Estimates from a network trained on simulations for materials that may not exist (not simulated directly).

At the ML-HSE06 level, antifluorite dimagnesium carbide shows a predicted band gap of 1.39 eV. According to ML-HSE06, Lu12Ta3MoO28 (P1) has a predicted band gap of 2.14 eV. At the ML-HSE06 level, NaAgCO3 (P-6) shows a predicted band gap of 3.22 eV. According to ML-HSE06, CaPbS2 (I41/amd) has a predicted band gap of 1.87 eV. At the ML-HSE06 level, CuScV2O8 (Pmm2) shows a predicted band gap of 1.89 eV. According to ML-HSE06, Mg2Sn3O8 (C2/m) has a predicted band gap of 4.12 eV. According to ML-DD-r2SCANH with spin-orbit coupling, YAlPd3S6O24 (P-3m1) has a predicted band gap of 4.97 eV. According to ML-GW (G₀W₀@r2SCAN), Al3Ga3AgTe5As3 (P21) has a predicted band gap of 1.74 eV.